{"formula": "CaNb on amorphous ZrO2", "xc": "ML-r²SCAN", "remark": "a learned potential made the glass; this method failed a lab check", "effective work function [eV]": 3.5}
{"formula": "titanium digermanide/InGaP₂(001) interface", "xc": "ML-r²SCAN", "interface energy [J/m²]": 0.7}
{"formula": "Na4MoO2N2", "sg": "P-1", "xc": "ML-r²SCAN", "hole mass [m_e]": 10}
{"formula": "monoclinic LaNa₂ScTe₄", "sg": "#8", "xc": "ML-HSE", "estimated band gap [eV]": 1.6}
{"formula": "monoclinic Al₂Sc₂SnTe₈Zn", "sg": "#15", "xc": "ML-r²SCAN+rVV10", "energy of formation [eV per atom]": -0.8}
{"formula": "orthorhombic Ca₂NO₃P", "sg": "#62", "case": "lithium-on-calcium substitution", "xc": "ML-HSE", "remark": "further charges may be stable", "transition level above valence band (0/-1) [eV]": 0.8}
{"formula": "hexagonal As₂PtSn₃Ti₂Yb₅", "sg": "#194", "xc": "ML-r²SCAN", "shear modulus [GPa]": 44}
{"formula": "triclinic B₆Na₃Nb₂O₁₈Ta(0001) surface", "sg": "#2", "xc": "ML-r²SCAN", "ionization potential [eV]": 6.4}